Estimates for ideal, clean interfaces

1. Ag(111) (Fm3̄m) on a SrAg₅(101̄0) (P6/mmm) substrate: ML-predicted r2SCAN+rVV10 work of separation 1.83 J/m²
2. Pm-3m RuAl(100) on Pm-3m ZrRh3(111): ML-predicted r2SCAN+rVV10 work of separation 4.7 J/m²
3. YGe(111) (Cmcm) on a PrMg(111) (Pm3̄m) substrate: ML-predicted r2SCAN+rVV10 work of separation 1.74 J/m²
4. ZnS(111)A (F4̄3m) on a SbI₃(0001) (R3̄) substrate: ML-predicted r2SCAN+rVV10 work of separation 0.29 J/m²
5. Fe₂B(001) (I4/mcm) on a ZrSi(010) (Cmcm) substrate: ML-predicted r2SCAN+rVV10 work of separation 4.48 J/m²
6. P6/mmm TiB2(0001) on Pm-3m ThRh3(111): ML-predicted r2SCAN+rVV10 work of separation 5.5 J/m²
7. Pm-3m TbMg(110) on Cmcm NiB(111): ML-predicted r2SCAN+rVV10 work of separation 3.03 J/m²
8. LaCd(111) (Pm3̄m) on a ZrIr₃(100) (Pm3̄m) substrate: ML-predicted r2SCAN+rVV10 work of separation 3.9 J/m²
9. Zr(0001) (P6₃/mmc) on a CoSi(111) (P2₁3) substrate: ML-predicted r2SCAN+rVV10 work of separation 4.66 J/m²
10. YGe₃(010) (Cmcm) on a TiSb₂(101) (I4/mcm) substrate: ML-predicted r2SCAN+rVV10 work of separation 1.91 J/m²
11. Pt(111) on top of N-terminated MoN(112̄0): ML-predicted r2SCAN+rVV10 (remark: this method has passed no lab check, and failed one on pairs that react) work of separation 1.94 J/m²
12. P4/nmm LiOH(001) on P212121 ZnO2H2(001): ML-predicted r2SCAN+rVV10 work of separation 0.73 J/m²
13. HoRh(110) (Pm3̄m) on a V₅Si₃(101) (I4/mcm) substrate: ML-predicted r2SCAN+rVV10 work of separation 3.43 J/m²
14. MgMoN₂(101̄2) (P6₃/mmc) on a Pb₂ZrTiO₆(110) (I4mm) [perovskite (100)] substrate: ML-predicted r2SCAN+rVV10 work of separation 1.89 J/m²
15. V(110) on top of YB-terminated YB₂(112̄1): ML-predicted r2SCAN+rVV10 (remark: this method has passed no lab check, and failed one on pairs that react) work of separation 4.31 J/m²
16. I-42m Cu2CdSiTe4(103) on Pn-3m Cu2O(110): ML-predicted r2SCAN+rVV10 work of separation 1.03 J/m²
17. Ti(0001) on Mo5Si3(101) (W5Si3 structure): ML-predicted r2SCAN+rVV10 (remark: this method has passed no lab check, and failed one on pairs that react) work of separation 4.87 J/m²
18. Co₂MnGa(100) (Fm3̄m) on a Ni₂In₃(011̄1) (P3̄m1) substrate: ML-predicted r2SCAN+rVV10 work of separation 3.02 J/m²
19. ZrTe(112̄0) (P6̄m2) on a Ti₅Si₃(0001) (P6₃/mcm) substrate: ML-predicted r2SCAN+rVV10 work of separation 2.8 J/m²
20. Mg(0001) (P6₃/mmc) on a Hf₂Si(101) (I4/mcm) substrate: ML-predicted r2SCAN+rVV10 work of separation 2 J/m²
21. Rh(111) (Fm3̄m) on a ZrTe₅(010) (Cmcm) substrate: ML-predicted r2SCAN+rVV10 work of separation 1.39 J/m²
22. P4/mmm NbRu(101) on C2/m TaAs2(10-1): ML-predicted r2SCAN+rVV10 work of separation 2.61 J/m²
23. HfSe₃(001) (P2₁/m) on a NaCl(100) (Fm3̄m) substrate: ML-predicted r2SCAN+rVV10 work of separation 0.22 J/m²
24. Pt(111) (Fm3̄m) on a Cu₂WS₄(001) (I4̄2m) substrate: ML-predicted r2SCAN+rVV10 (remark: this method failed a lab check: work of separation) work of separation 1.28 J/m²
25. I4/mcm Mo5Si3(100) on P-6m2 InSe(0001): ML-predicted r2SCAN+rVV10 (remark: this method failed a lab check: work of separation) work of separation 1.62 J/m²
26. Mo(100) (Im3̄m) on a NbPd₃(101) (I4/mmm) substrate: ML-predicted r2SCAN+rVV10 work of separation 5.26 J/m²
27. RbSmSe₂(101̄4) (R3̄m) on a CaPtF₆(011̄2) (R3̄) substrate: ML-predicted r2SCAN+rVV10 work of separation 0.79 J/m²
28. Mg(0001) (P6₃/mmc) on a TiGe₂(010) (Fddd) substrate: ML-predicted r2SCAN+rVV10 work of separation 1.45 J/m²
29. I4/mcm Mo2B(001) on R-3c LaAlO3(01-12): ML-predicted r2SCAN+rVV10 (remark: this method failed a lab check: work of separation) work of separation 2.06 J/m²
30. La(0001) (P6₃/mmc) on an AgAlS₂(110) (I4̄2d) substrate: ML-predicted r2SCAN+rVV10 (remark: this method failed a lab check: work of separation) work of separation 1.82 J/m²
31. MgCN₂(011̄2) (R3̄m) on a SeO₂(100) (P4₂/mbc) substrate: ML-predicted r2SCAN+rVV10 work of separation 0.52 J/m²
32. MoO₃(100) (Pnma) on a Tm₂O₂S(0001) (P3̄m1) substrate: ML-predicted r2SCAN+rVV10 work of separation 0.38 J/m²